Output of a DFT surrogate for real and hypothetical materials

| Crystal | Space group | Theory | Result |
|---|---|---|---|
| orthorhombic Ti₁₆ZnGa₉Co₂ | Cmmm | ML-r2SCAN | μ_0M_s 0.021 T |
| Au2MgPSe4 | I-42m | ML-r2SCAN+rVV10 | 550 nm reflectance 26.6 % |